These calculated values have been blurred a little, so none is exact.

This section concerns an oxygen–hafnium defect pair (O_i–Hf_Si) in β-silicon nitride (P6_3/m, No. 176) (remark: the host may rearrange around O_i(-2)), whose binding energy (positive if they attract) (Fermi level at mid-gap) in approximate hybrid DFT (HSE06) is 1.3 eV.
Within the approximate PBE0 approximation, the binding energy (positive if they attract) (As_Si(+1) + v_Si(-2) → As_Si–v_Si(-1)) for a vacancy–arsenic defect pair (v_Si–As_Si) in alpha-quartz silicon dioxide (P3_221, No. 154) (remark: As_Si–v_Si(-1) has rearranged away from the named sites; the host may rearrange around As_Si–v_Si(-1); the host may rearrange around v_Si(-2)) takes the value about 3.44 eV.
The approximate PBE0 binding energy (positive if they attract) (Si_Hf(-2) + Ta_Hf(0) → Si_Hf–Ta_Hf(-2)) for a tantalum–silicon defect pair (Ta_Hf–Si_Hf) in hafnia (HfO2) (Pca2_1, No. 29) is about 0.36 eV.
Q: What is the approximate PBE0 binding energy (positive if they attract) (Ca_La(+1) + Mg_Al(+1) → Ca_La–Mg_Al(+2)) for a magnesium–calcium defect pair (Mg_Al–Ca_La) in rhombohedral perovskite LAO (remark: the host may rearrange around Ca_La–Mg_Al(+2))? A: about 0.5 eV.
